Surrogate-model predictions

| formula | method | remark | work of separation per unit area [J m-2] |
|---|---|---|---|
| CuAl(001) (C2/m) deposited on Ti3Al(0001) (P6_3/mmc) | estimated r²SCAN+rVV10 | - | 3.42 |
| NdCd(100) (Pm-3m) deposited on InGaN2(010) (Pmc2_1) [wurtzite (10-10)] | estimated r²SCAN+rVV10 | this method failed a lab check: work of separation | 3 |
| CoSn2(101) (I4/mcm) deposited on TmAu(110) (Pm-3m) | estimated r²SCAN+rVV10 | - | 2.1 |
| Cu2ZnSnSe4(001) (I-4) deposited on PrOCl(001) (P4/nmm) | estimated r²SCAN+rVV10 | - | 0.46 |
| Ta(100) (Im-3m) deposited on Cd(10-11) (P6_3/mmc) | estimated r²SCAN+rVV10 | - | 2.78 |
| Sc2C(0001) (P-3m1) deposited on PbS(100) (Fm-3m) | estimated r²SCAN+rVV10 | this method failed a lab check: work of separation | 2.6 |
| Ir4Si5(001) (P2_1/m) deposited on SiC(110) (F-43m) | estimated r²SCAN+rVV10 | this method failed a lab check: work of separation | 3.2 |
| Pnnm Pd2B(010) on I-42m V3S(110) | estimated r²SCAN+rVV10 | - | 2.81 |
| Pm-3m TmAu(111) on P3121 GeO2(10-10) | estimated r²SCAN+rVV10 | this method failed a lab check: work of separation | 3.76 |
| Ti3O(0001) (P-31c) deposited on BN(110) (F-43m) | estimated r²SCAN+rVV10 | this method failed a lab check: work of separation | 3.87 |
| I-42m Zr3GeO8(001) on P4/mmm TlAlF4(001) | estimated r²SCAN+rVV10 | - | 0.38 |
| Fd-3m LaRu2(100) on Fd-3m Ge(110) | estimated r²SCAN+rVV10 | this method failed a lab check: work of separation | 2.79 |